Estimated by a model fitted to DFT

{"formula": "quartz-type GeO2", "case": "Al_Ge-Mn_i pair", "xc": "ML-estimated HSE06", "binding energy, neutral complex from neutral partners [eV]": 4.19}